MoSi2 (110)/1L ZrS3 by ML-r²SCAN+rVV10 -> unrelaxed work of adhesion 1.48 J m-2
FeNi3 in Pm-3m, (110) surface by ML-r²SCAN+rVV10 -> electron work function 4.53 eV
Al2 Sc3 Y1 in P6/mmm by ML-r²SCAN -> ω_p 3.06 eV
largely disordered AlV on amorphous Al2O3 with 4.5 O/nm² between them by ML-r²SCAN (remark: a learned potential made the glass; this method failed a lab check) -> EWF 3.85 eV
Sr4As2O (110)/CaCd2Sb2 (0001) heterojunction by ML-r²SCAN+rVV10 with HSE06 band edges -> valence band offset (film relative to the substrate) -0.52 eV
Ba5 K2 Nb8 O26 in Immm, (001)-oriented surface by ML-r²SCAN -> E_surf 0.25 J m-2
P-6m2 WC(11-20) on Fm-3m MgO(100) by ML-r²SCAN+rVV10 with HSE06 band edges (remark: this method failed a lab check) -> n-type SBH 2.94 eV
largely disordered Lu3W on amorphous HfO2 by ML-r²SCAN (remark: a learned potential made the glass; this method failed a lab check) -> EWF 3.39 eV